# ML estimates for known or invented materials (not simulated directly)

Q: What does ML-r²SCAN with hybrid band edges give for a-La₀.₈Sm₀.₂O₂.₀₆N₀.₂₃/4H-SiC (remark: a learned potential made the glass; this method failed a lab check; 4f levels left out)?
A: The conduction band offset (CBO, barrier for electrons) is 0.11 eV.

Task: estimate the ML-r²SCAN result for Cs2USe2F4 (space group Pmna).
Answer: hole effective mass m_h* 4.0 m_0

Q: What does ML-r²SCAN+rVV10 give for Lu₂SnTe₄ (space group R3̄m)?
A: The electron effective mass m* is 0.48 m_0.

Task: estimate the ML model of a dielectric-dependent hybrid with spin–orbit coupling result for SrSn0.5Ti0.5O3/NaNbO3 on SrTiO3(001) (remark: this method failed a lab check).
Answer: conduction band step from the first layer to the second layer -1.67 eV

Q: What does an ML model of the study of adsorption in HSE06+D4 (starting from r²SCAN+rVV10's structures) give for the (101) face of Cd₃Gd₂O₆ (space group Pnnm)?
A: The energy of adsorption of CO from the D4-corrected HSE06 hybrid functional is -0.76 eV.

Q: What does ML-r²SCAN with HSE06 band edges give for AuSn on H-terminated diamond(110) (remark: this method failed a lab check)?
A: The n-type barrier height is 4.91 eV.

Task: estimate the ML-r²SCAN result for Ag₂Ca₂In (space group C2/c).
Answer: ΔH_f -0.39 eV/atom

Task: estimate the ML-HSE06 with spin–orbit coupling result for the Al₀.₆₈₇₅Ga₀.₃₁₂₅P–GaAs heterointerface, pseudomorphic on GaP(001) (remark: this method failed a lab check).
Answer: conduction band step from the first layer to the second layer 0.35 eV

Q: What does ML-r²SCAN give for the (112) face of Al₂Cu₂S₃Sb (space group P4̄m2)?
A: The surface energy σ is 0.44 J/m2.

Task: estimate the ML-r²SCAN result for MnPd3Pt4 (space group C2/m).
Answer: plasma frequency ω_p 4.29 eV

Q: What does ML-r²SCAN give for S at infinite dilution in zinc (Zn) (space group P6₃/mmc)?
A: The enthalpy of solution from the pure element is 0.67 eV.

Task: estimate the ML-r²SCAN+rVV10 with HSE06 band edges result for P4₁2₁2 SiO₂(100) covered by Cmcm NiB(111) (remark: this method failed a lab check).
Answer: n-type barrier height 3.69 eV

Task: estimate the ML-r²SCAN+rVV10 result for the Ir(001)/Si-terminated La₂SiO₅(010) (X1 oxyorthosilicate structure) interface (remark: this method failed a lab check).
Answer: work of separation (WoS) 1.26 J/m2

Q: What does ML-r²SCAN give for O₉PbSnTi₃ (space group P3̄m1) (temperature: 300)?
A: The κ_L (avg., isotopically pure, 300 K, r2SCAN-BTE) is 2.37 W m⁻¹ K⁻¹.

Task: estimate the ML-r²SCAN+rVV10 result for a Tl(0001) contact to monolayer PdS₂.
Answer: unrelaxed W_sep 0.52 J/m2

Task: estimate the ML-HSE06 result for the (711) face of Al₂MgSe₄ (space group C2/m) (from the bulk band edges).
Answer: E_vac − E_VBM 6.15 eV

Q: What does ML-r²SCAN give for Sn and Ni on each other's sites in Fe3Ni3Sn2 (space group Cmmm) (charge: 0)?
A: The total energy change on exchanging the positions of two nearby atoms is 1.20 eV.

Q: What does ML-r²SCAN+rVV10 give for the (041) face of Ca₂CuF₂MnO₂ (space group Cmcm)?
A: The surface energy σ is 0.87 J/m2.

Task: estimate the ML-r²SCAN+rVV10 result for ordered Ge₀.₀₆₂₅Si₀.₉₃₇₅C (space group Pmm2) (temperature: 300).
Answer: κ_L (avg., isotopically pure, 300 K, r2SCAN-BTE) 286 W m⁻¹ K⁻¹

Q: What does ML-r²SCAN+rVV10 give for a neutral vacancy on the Se sublattice (VSe) in SSeZr (space group Immm) (Se-rich)?
A: The formation enthalpy is 3.26 eV.

Q: What does ML-r²SCAN give for Cu₂Ga₉Mg₃Ni₄ (space group Cmcm)?
A: The G-modulus is 48.6 GPa.

Q: What does ML-HSEsol give for ClF₂P (space group Ama2)?
A: The ε_∞ is 2.26.

Task: estimate the ML-r²SCAN result for BiCuHg₂Pt₈ (space group P1̄).
Answer: G-modulus 41.6 GPa

Q: What does ML-r²SCAN with HSE06's shift give for amorphous Ti₀.₇Sc₀.₂₃Ta₀.₀₇O₁.₉₂ (remark: a learned potential made the glass; this method failed a lab check)?
A: The estimated Tauc-plot optical bandgap is 4.14 eV.